ML estimates for real and hypothetical materials

the Mo3Ni/a-HfO2 interface was studied in ML-r2SCAN (remark: a learned potential made the glass), where its rigid work of separation equals 2.60 J/m2. Within ML-r2SCAN, the CoTi/a-ZrO2 interface, with 2 O/nm² at the interface (remark: a learned potential made the glass) is found to have a rigid work of separation of 3.96 J/m2.